formula & symmetry & case & theory & remark & result \\
\hline
Li4TaNb3N8 & P-3m1 & at 300 K & ML-r2SCAN & - & κ_lat without phonon-isotope scattering 5.3 W/(m K) \\
LaAu4In2 & I4/mmm & (112) surface & ML-r2SCAN & - & surface energy per unit area 0.75 J m-2 \\
a-AlSiOxNy (Al:Si = 60:40, O:N = 94:6) & - & - & ML-r2SCAN & a learned potential made the glass & energy of formation -2.89 eV/atom \\
face-centered cubic Au (111)/cubic ZnTe (100) stack, lattice match 2 & - & - & ML-r2SCAN+rVV10 with HSE06 band edges & this method failed a lab check & n-type barrier height 1.52 eV \\
junction between SrTi0.75Hf0.25O3 and Ba0.5Pb0.5Hf0.75Ti0.25O3, pseudomorphic on SrTiO3(001) & - & - & an ML model of a dielectric-dependent hybrid+SOC & this method failed a lab check & Ec(Ba0.5Pb0.5Hf0.75Ti0.25O3) - Ec(SrHf0.25Ti0.75O3) 0.49 eV \\
CuNi2Ir3 & C2/m & - & ML-r2SCAN & - & estimated electronic band gap 0.00 eV \\
Ir4Mn4PtS8 & F-43m & - & ML-r2SCAN & - & shear elastic modulus 34.8 GPa \\
Be6MnS8 & Fm-3m & - & ML-r2SCAN & - & electron band mass 0.60 mₑ \\